crystal  space group  case  functional  remark  result
Cd3Ag6Ge3Sb2S15  P-31c  -  ML-r2SCAN+rVV10  -  G 16.0 GPa
Mo on amorphous HfSiO4 with 4.5 O/nm² between them  -  -  ML-DFT (r2SCAN)  a learned potential made the glass; this method failed a lab check  WF_eff 4.52 eV
BiLa3S3  P2_13  -  ML-r2SCAN+rVV10  -  enthalpy of formation -2.13 eV/atom
AlGaAs2  R3m  Mg_Ga  ML-hybrid DFT (HSE06)  further charges may be stable  (0/-1) acceptor level above the valence band 0.03 eV
NaHf2N3  Immm  (110) surface  ML-DFT (r2SCAN)  -  γ_surf 1.26 J m-2
tetragonal PdS (001) covered by tetragonal AlInP2 (100) [zincblende (110)]  -  -  ML-r2SCAN+rVV10  this method failed a lab check  work of separation (WoS) 1.34 J m-2
SrO-ended cubic perovskite-type SrTiO3 (001) with an Ir (111) overlayer  -  -  ML-r2SCAN+rVV10  this method failed a lab check  interfacial cleavage energy 0.90 J m-2
Au2RuLa8  C2/m  -  ML-DFT (r2SCAN)  -  bulk modulus 36.6 GPa
RbVO2(HPO4)  Pbca  -  ML-DFT (r2SCAN)  -  bulk modulus 39.6 GPa
In2Ti2Sr  P4/mbm  -  ML-DFT (r2SCAN)  -  plasma energy ħω_p 1.51 eV
cation-ordered rock-salt NbLi3O4  -  F_O  ML-hybrid DFT (HSE06)  further charges may be stable  (+1/0) donor level above the valence band 4.52 eV
Co68Y15P17 metallic glass  -  -  ML-DFT (r2SCAN)  a learned potential made the glass  volumetric mass density 7.13 g cm⁻³
interface of GaAs with GaSb0.8125As0.1875 on GaAs(001)  -  -  ML-HSE06 with spin–orbit coupling  this method failed a lab check  conduction band lineup (second layer measured from the first layer) 0.19 eV
Bi2Ge2Se5  P-3m1  Bi_Se  ML-r2SCAN+rVV10 with HSE06 band edges  further charges may be stable  (0/-1) acceptor level above the valence band 0.01 eV
amorphous Al74Si26 oxynitride with 87% N  -  -  ML-r2SCAN with HSE06's shift  a learned potential made the glass; this method failed a lab check  estimated band gap energy by the Tauc method 4.23 eV
ScNiGa2 on InAlP2(001)  -  -  ML-DFT (r2SCAN)  -  interfacial energy 0.14 J m-2
AlBe5Si (001) surface  P4/mmm  -  ML-DFT (r2SCAN)  -  work function φ 4.61 eV
cubic InP (111)B covered by trigonal GaPO4 (0001)  -  -  ML-r2SCAN+rVV10  this method failed a lab check  work of separation (WoS) 1.81 J m-2
PdAu3(NH3)6(BN)6·2H2O  P-1  -  ML-r2SCAN+rVV10  -  estimated E_gap 1.51 eV
Ag3PrS3  P-31m  -  ML-r2SCAN+rVV10  -  bulk modulus 66 GPa
Ta-ended TaN (10−11) (tungsten carbide type) with a Li (110) overlayer  -  -  ML-r2SCAN+rVV10  this method failed a lab check  interfacial cleavage energy 2.24 J m-2
Ca5Al2GaFe2  C2/m  -  ML-DFT (r2SCAN)  -  estimated E_gap 0.00 eV
TiZn2 on BAs(001)  -  -  ML-DFT (r2SCAN)  -  interfacial energy 0.77 J m-2
OsC3O3F2  P3_1  -  ML-hybrid DFT (HSE06)  -  electronic part of the relative permittivity (ε_el) 2.64